Approximate values from a learned model for real and hypothetical materials (not first-principles results)

Task: estimate the ML-r2SCAN result for Zr4Ti3 (P63/m).
Answer: estimated band gap 0.00 eV

Q: What does ML-r2SCAN+U give for CoBe2CuSe4 (No. 82)?
A: The estimated band gap is 1.00 eV.

Q: What does ML-r2SCAN give for Cu2V2AcSb3O15 (No. 11)?
A: The estimated band gap is 0.49 eV.

Q: What does ML-r2SCAN give for Mg2OS (No. 59)?
A: The estimated band gap is 3.90 eV.

Task: estimate the ML-r2SCAN result for La2SiGe3 (No. 28).
Answer: estimated band gap 0.00 eV

Q: What does ML-r2SCAN+rVV10 give for Al6UCs2As2Se9 (No. 2)?
A: The estimated band gap is 0.85 eV.

Q: What does ML-r2SCAN give for Ga5Ba3 (No. 63)?
A: The estimated band gap is 0.00 eV.

Q: What does ML-r2SCAN+U give for W2MgBa3O9 (No. 5)?
A: The estimated band gap is 1.06 eV.